Surrogate-model predictions

Task: estimate the ML-r²SCAN+rVV10 result for I-42d MgGeP2(100) on Cmc21 Bi2GeO5(100).
Answer: work of separation W_sep 1.5 J/m2

Q: What does ML-r²SCAN+rVV10 give for Rb2O(110) [Fm-3m] deposited on Ba2HfS4(001) [I4/mmm]?
A: The work of separation W_sep is 0.6 J/m2.

Q: What does ML-r²SCAN+rVV10 give for BaH2(001) [Pnma] deposited on Rb2P3(111) [Fmmm]?
A: The work of separation W_sep is 0.5 J/m2.

Task: estimate the ML-r²SCAN+rVV10 result for Cu(110) [Fm-3m] deposited on CuAlO2(01-12) [R-3m] (remark: this method failed a lab check: work of separation).
Answer: work of separation W_sep 1.3 J/m2

Task: estimate the ML-r²SCAN+rVV10 result for Ta2AlC(0001) [P6_3/mmc] deposited on CdS(10-10) [P6_3mc] (remark: this method failed a lab check: work of separation).
Answer: work of separation W_sep 2.4 J/m2

Q: What does ML-r²SCAN+rVV10 give for Pt2Si3(0001) [P6_3/mmc] deposited on Ru7B3(10-10) [P6_3mc]?
A: The work of separation W_sep is 4 J/m2.

Task: estimate the ML-r²SCAN+rVV10 result for Yb(110) [Fm-3m] deposited on CuGaS2(110) [I-42d] (remark: this method failed a lab check: work of separation).
Answer: work of separation W_sep 2.1 J/m2

Task: estimate the ML-r²SCAN+rVV10 result for Mo3Ga(111) [Pm-3n] deposited on CoAl(110) [Pm-3m].
Answer: work of separation W_sep 3.9 J/m2

Task: estimate the ML-r²SCAN+rVV10 result for Ni3Ge(100) [Pm-3m] deposited on V3Sb(110) [Pm-3n].
Answer: work of separation W_sep 5.7 J/m2

Task: estimate the ML-r²SCAN+rVV10 result for LaCu2(10-11) [P6/mmm] deposited on CaS(100) [Fm-3m] (remark: this method failed a lab check: work of separation).
Answer: work of separation W_sep 0.9 J/m2

Task: estimate the ML-r²SCAN+rVV10 result for P63/mmc Ta2AlC(0001) on Fm-3m YSe(100).
Answer: work of separation W_sep 2.2 J/m2

Task: estimate the ML-r²SCAN+rVV10 result for SiC(110) [F-43m] deposited on InOF(101) [Fddd].
Answer: work of separation W_sep 2.9 J/m2